Within ML-r²SCAN+rVV10, the (201) facet of CCr2Ge2W [P4/mbm] is found to have an E_surf of 1.69 J/m2.
The (112) facet of CdNi6O8Zn [P4/mmm] was studied in ML-r2SCAN, where its E_surf equals 1.34 J/m2.
The (110) facet of Hf3InS8SnTl [P-1] was studied in ML-r²SCAN+rVV10, where its E_surf equals 0.37 J/m2.
The (130) surface of C8H9NO2S [Immm] was studied in ML-r2SCAN, where its E_surf equals 0.07 J/m2.